{"formula": "UNiAs2", "sg": "P4/nmm", "xc": "ML-r²SCAN", "resistivity times mean free path [×10⁻¹⁶ Ω m²]": 25}
{"formula": "Ni3Te2Se2", "sg": "C2/m", "xc": "ML-r²SCAN", "resistivity times mean free path [×10⁻¹⁶ Ω m²]": 16}
{"formula": "Sr2FeMnO6 (strontium iron manganese oxide)", "sg": "No. 225", "xc": "ML-r2SCAN+U", "resistivity times mean free path [×10⁻¹⁶ Ω m²]": 24}
{"formula": "Zr4RhGa intermetallic", "sg": "No. 97", "xc": "ML-r²SCAN", "resistivity times mean free path [×10⁻¹⁶ Ω m²]": 18}